# Learned estimates of DFT results for known or invented materials (not simulated directly)

Compound & Symmetry & System & Theory & Remark & Result \\
\hline
Gd7Cr4Ni21Mo3 & P63/mmc & (0001) surface & ML-DFT (r2SCAN) & - & DFT-r2SCAN adsorption energy of atomic hydrogen -0.89 eV \\
SrPt3Au2 & P6/mmm & - & ML-hybrid DFT (HSE06) & - & estimated VBM–CBM gap 0.00 eV \\
tetragonal magnesium orthovanadate & P-42m, No. 111 & - & ML-DFT (r2SCAN) & without LO-TO splitting & highest phonon wavenumber at q = 0 (without LO–TO splitting) 918 cm⁻¹ \\
monoclinic CdZn2O3 & C2, No. 5 & - & ML-DFT (r2SCAN) & - & optical permittivity ε_opt 5.15 \\
BaZn2Se3 & Cc & - & ML-DFT (r2SCAN) & without LO-TO splitting & highest phonon wavenumber at q = 0 (without LO–TO splitting) 234 cm⁻¹ \\
trigonal CaGa2H2(01-11) surface & P-3m1, No. 164 & - & ML-DFT (r2SCAN) & - & E_surf 0.83 J m-2 \\
AlAs0.1875P0.8125–In0.125Al0.875P heterointerface, strained to GaAs (001) & - & - & ML-HSE06 with spin–orbit coupling & this method failed a lab check & conduction-band offset (In0.125Al0.875P minus AlAs0.1875P0.8125) 0.05 eV \\
hexagonal Ca5(AsO4)3Cl(10-10) surface & P6_3, No. 173 & - & ML-DFT (r2SCAN) & - & E_surf 0.79 J m-2 \\
V(110) on Zr-ended SrZrO3(010) (orthorhombic perovskite structure) & - & - & ML-r2SCAN+rVV10 with HSE06 band edges & - & Ec − EF at the interface 1.21 eV \\
SrTiO3/Ba0.5Pb0.5TiO3 on NaNbO3(001) & - & - & an ML model of a dielectric-dependent hybrid with spin–orbit coupling & this method failed a lab check & conduction-band offset (Ba0.5Pb0.5TiO3 minus SrTiO3) -0.18 eV \\
monoclinic Li2GeSiS4 & Cm, No. 8 & - & ML-DFT (r2SCAN) & - & ΔHf -0.94 eV atom⁻¹ \\
monoclinic Cs2MnP2Se6 & P2_1/c, No. 14 & - & ML-r2SCAN+rVV10 and PBEsol+U & - & optical permittivity ε_opt 5.48 \\
MnPd8 & P-3m1 & (01-13) surface & ML-DFT (r2SCAN) & - & electron work function 4.98 eV \\
K0.5Na0.5TaO3/SrTi0.75Ge0.25O3 on LaAlO3(001) & - & - & an ML model of a dielectric-dependent hybrid with spin–orbit coupling & this method failed a lab check & conduction-band offset (SrTi0.75Ge0.25O3 minus K0.5Na0.5TaO3) 0.04 eV \\
trigonal K2CeF6(10-10) surface & P-3, No. 147 & from the bulk band edges & ML-r2SCAN+U & - & ionization potential 7.58 eV \\
NiSi2(110)/WSi2N4 monolayer & - & - & ML-r2SCAN+rVV10 & - & ideal work of separation (unrelaxed) 0.34 J m-2 \\